Machine-learning estimates, not calculations

1. C2/c Cu6Sn5(001)/R-3m Bi4Se3(0001) interface: surrogate r²SCAN+rVV10 ideal work of separation 0.7 J m⁻²
2. Pm-3m ZrIr3(111)/Fm-3m ThP(100) interface: surrogate r²SCAN+rVV10 ideal work of separation 3.2 J m⁻²
3. C2/c BiVO4(110)/Fm-3m KF(100) interface: surrogate r²SCAN+rVV10 ideal work of separation 0.3 J m⁻²
4. R-3 CaMgC2O6(10-14)/P-3m1 SrMg2N2(0001) interface: surrogate r²SCAN+rVV10 ideal work of separation 0.7 J m⁻²
5. Pm-3m NdHg(111)/Pm-3m LaSn3(111) interface: surrogate r²SCAN+rVV10 ideal work of separation 1.6 J m⁻²
6. P6_3/mmc Os(10-11)/P4_2/mnm CrO2(100) interface: surrogate r²SCAN+rVV10 ideal work of separation 2.4 J m⁻²
7. I-4 Ni3P(110)/Pm-3m KZnF3(100) interface: surrogate r²SCAN+rVV10 (remark: this method failed a lab check: work of separation) ideal work of separation 0.8 J m⁻²
8. Pnma MoGe2(001)/C2/m Ni3Sn4(20-1) interface: surrogate r²SCAN+rVV10 ideal work of separation 2.5 J m⁻²